{"compound": "Er3HgSe2", "space_group": "Immm", "method": "ML-r2SCAN", "bulk elastic modulus [GPa]": 77}
{"compound": "YHf₂Si₃", "space_group": "P6̄2m", "method": "ML-r2SCAN", "bulk elastic modulus [GPa]": 126}
{"compound": "CuZn₂La₂", "space_group": "P4/mbm", "method": "ML-r2SCAN", "bulk elastic modulus [GPa]": 55}
{"compound": "AgCuSiSe3", "space_group": "C2221", "method": "ML-r2SCAN", "bulk elastic modulus [GPa]": 61}
{"compound": "NaMoO₆I", "space_group": "Pna2₁", "method": "ML-r2SCAN", "bulk elastic modulus [GPa]": 43.0}
{"compound": "La₂Sr₂P₂N", "space_group": "C2/m", "method": "ML-r2SCAN", "bulk elastic modulus [GPa]": 53}
{"compound": "Nb₄CoTe₄", "space_group": "Pbam", "method": "ML-r2SCAN", "bulk elastic modulus [GPa]": 25.5}
{"compound": "SnRhZr", "space_group": "P6̄2m", "method": "ML-r2SCAN", "bulk elastic modulus [GPa]": 155}
{"compound": "Tl4Sn5S12", "space_group": "P-1", "method": "ML-r2SCAN+rVV10", "bulk elastic modulus [GPa]": 28.1}
{"compound": "ScCoCu₂O₅", "space_group": "Pna2₁", "method": "ML-r2SCAN+U", "bulk elastic modulus [GPa]": 166}
{"compound": "AlZnPdNi", "space_group": "P4mm", "method": "ML-r2SCAN", "bulk elastic modulus [GPa]": 167}
{"compound": "AlU₂Sc₃O₁₂", "space_group": "Pna2₁", "method": "ML-r2SCAN", "bulk elastic modulus [GPa]": 159}